Machine-learning estimates, not calculations

Formula  Symmetry  Case  Theory  Result
alpha-aluminium oxide  R-3c  Ni-As pair (Ni_{i}–As_{O})  surrogate hybrid DFT (HSE06)  complex binding energy (As_{O}⁰ + Ni_{i}²⁺ → (As_{O}–Ni_{i})²⁺, positive = bound) 1.16 eV
zincite (zinc(II) oxide)  -  Ni-Li pair (Ni_{i}–Li_{i})  estimated hybrid DFT (HSE06)  complex binding energy (Li_{i}⁺ + Ni_{i}²⁺ → (Li_{i}–Ni_{i})³⁺, positive = bound) -0.92 eV
3C-silicon carbide  F-43m  K-Cl pair (K_{i}–Cl_{Si})  ML-predicted hybrid DFT (HSE06)  complex binding energy (Cl_{Si}⁰ + K_{i}⁺ → (Cl_{Si}–K_{i})⁺, positive = bound) 0.92 eV
alpha-quartz SiO2  P3221  Y on Si's site next to interstitial K  surrogate hybrid DFT (HSE06)  complex binding energy (Y_{Si}⁰ + K_{i}⁺ → (Y_{Si}–K_{i})⁺, positive = bound) 0.83 eV
hafnon (hafnium orthosilicate)  -  F-Y pair (F_{i}–Y_{Si})  ML-estimated hybrid DFT (HSE06)  complex binding energy (neutral defects, positive = bound) 1.55 eV
diamond-cubic Ge  Fd-3m  Lu on Ge's site next to interstitial Co  estimated hybrid DFT (HSE06)  complex binding energy (neutral defects, positive = bound) 1.32 eV
2H-WS2  P63/mmc  Se on S's site next to Zr on W's site  ML-estimated hybrid DFT (HSE06)  complex binding energy (Se_{S}⁰ + Zr_{W}⁻ → (Se_{S}–Zr_{W})⁻, positive = bound) 0.05 eV
monoclinic HfO2  P21/c  Na on Hf's site next to Sc on Hf's site  surrogate hybrid DFT (HSE06)  complex binding energy (E_F at midgap, positive = bound) -0.55 eV
cubic scandium(III) oxide  -  Zr-Zn pair (ZrSc–ZnSc)  estimated hybrid DFT (HSE06)  complex binding energy (Zn_{Sc}⁺ + Zr_{Sc}⁺ → (Zn_{Sc}–Zr_{Sc})²⁺, positive = bound) -0.05 eV
zinc blende indium(III) phosphide  -  N-As pair (N_{i}–As_{In})  surrogate hybrid DFT (HSE06)  complex binding energy (As_{In}⁰ + N_{i}⁻ → (As_{In}–N_{i})⁻, positive = bound) 0.8 eV
baddeleyite (zirconium oxide)  -  Nb-Nb pair (NbZr–NbZr)  ML-hybrid DFT (HSE06)  complex binding energy (neutral defects, positive = bound) 0.12 eV
diamond cubic Si  Fd-3m  Ga on Si's site next to interstitial Be  estimated hybrid DFT (HSE06)  complex binding energy (Ga_{Si}⁻ + Be_{i}²⁺ → (Ga_{Si}–Be_{i})⁺, positive = bound) 1.22 eV
hexagonal La2O3  P-3m1  Zn on La's site next to interstitial Li  ML-hybrid DFT (HSE06)  complex binding energy (Zn_{La}³⁻ + Li_{i}⁺ → (Zn_{La}–Li_{i})²⁻, positive = bound) 1.2 eV
zinc-blende GaAs  F-43m  O on As's site next to Sr on Ga's site  surrogate hybrid DFT (HSE06)  complex binding energy (O_{As}⁻ + Sr_{Ga}⁻ → (O_{As}–Sr_{Ga})²⁻, positive = bound) 1.14 eV
ZrSiO4  I41/amd  Ga on O's site next to interstitial F  estimated hybrid DFT (HSE06)  complex binding energy (Ga_{O}²⁻ + F_{i}⁻ → (Ga_{O}–F_{i})³⁻, positive = bound) -0.18 eV
sinoite (disilicon dinitride oxide)  -  Se-Sb pair (SeO–SbSi)  estimated hybrid DFT (HSE06)  complex binding energy (Sb_{Si}⁺ + Se_{O}⁰ → (Sb_{Si}–Se_{O})⁺, positive = bound) 0.54 eV
c-boron nitride  -  Sc-P pair (ScB–PB)  ML-predicted hybrid DFT (HSE06)  complex binding energy (E_F at the VBM, positive = bound) 0.15 eV
periclase (magnesia)  -  C-Zr pair (C_{i}–Zr_{Mg})  estimated hybrid DFT (HSE06)  complex binding energy (Zr_{Mg}²⁺ + C_{i}³⁺ → (Zr_{Mg}–C_{i})⁵⁺, positive = bound) -2.46 eV
α-quartz germanium oxide  P3121  Mo-Ca pair (MoGe–CaGe)  ML-estimated hybrid DFT (HSE06)  complex binding energy (E_F at midgap, positive = bound) 3.1 eV
cubic Y2O3  Ia-3  Hf on Y's site next to Zn on Y's site  surrogate hybrid DFT (HSE06)  complex binding energy (neutral defects, positive = bound) 4.62 eV
antiferrodistortive strontium titanium oxide  -  vacancy-Zr pair (VSr–ZrTi)  surrogate hybrid DFT (HSE06)  complex binding energy (Zr_{Ti}⁰ + v_{Sr}²⁻ → (Zr_{Ti}–v_{Sr})²⁻, positive = bound) -0.18 eV
monoclinic IGZO  P2/m  vanadium in an interstitial position next to Sb on the In site, long-range-ordered alloy  estimated hybrid DFT (HSE06)  complex binding energy (Sb_{In}²⁺ + vanadium_{i}⁰ + e⁻ → (Sb_{In}–vanadium_{i})⁺, positive = bound) 0.39 eV
ZnTe  F-43m  C on Te's site next to In on Zn's site  surrogate hybrid DFT (HSE06)  complex binding energy (C_{Te}⁰ + In_{Zn}⁺ → (C_{Te}–In_{Zn})⁺, positive = bound) 0.36 eV
2H-molybdenum(IV) sulfide  -  Li-Li pair (Li_{i}–Li_{i})  ML-estimated hybrid DFT (HSE06)  complex binding energy (E_F at midgap, positive = bound) -0.37 eV
rutile titania  P42/mnm  Cu-S pair (Cu_{i}–S_{O})  estimated hybrid DFT (HSE06)  complex binding energy (S_{O}⁰ + Cu_{i}⁺ → (S_{O}–Cu_{i})⁺, positive = bound) 0.32 eV
β-silicon nitride  P63/m  C-Sn pair (C_{i}–Sn_{Si})  surrogate hybrid DFT (HSE06)  complex binding energy (Sn_{Si}⁰ + C_{i}⁺ → (Sn_{Si}–C_{i})⁺, positive = bound) 0.28 eV
wurtzite aluminum nitride  P63mc  Ni-vacancy pair (Ni_{i}–v_{N})  surrogate hybrid DFT (HSE06)  complex binding energy (v_{N}⁺ + Ni_{i}²⁺ → (v_{N}–Ni_{i})³⁺, positive = bound) -0.27 eV
alpha-SnO  P4/nmm  Ga on Sn's site next to Zr on Sn's site  ML-hybrid DFT (HSE06)  complex binding energy (Ga_{Sn}⁰ + Zr_{Sn}⁰ → (Ga_{Sn}–Zr_{Sn})⁰, positive = bound) 0.04 eV
fluorite calcium fluoride  -  N-Na pair (N_{i}–Na_{Ca})  ML-predicted hybrid DFT (HSE06)  complex binding energy (E_F at the CBM, positive = bound) -0.4 eV
rhombohedral lanthanum aluminum oxide  -  Sc-Li pair (ScAl–LiAl)  estimated hybrid DFT (HSE06)  complex binding energy (Li_{Al}⁰ + Sc_{Al}⁰ → (Li_{Al}–Sc_{Al})⁰, positive = bound) 0.23 eV
beta-gallia  -  W-W pair (WGa–WGa)  estimated hybrid DFT (HSE06)  complex binding energy (Fermi level at the host's own trapped hole's level, positive = bound) -4.26 eV
cassiterite (stannic oxide)  -  N-F pair (N_{i}–F_{O})  ML-estimated hybrid DFT (HSE06)  complex binding energy (neutral defects, positive = bound) 1.41 eV